- potassium disilicate (Pbcn, #60), temperature: 300: ML-r2SCAN direction-averaged phonon thermal conductivity of the isotopically pure crystal at 300 K from the Boltzmann transport equation with r2SCAN 1.43 W/(m·K)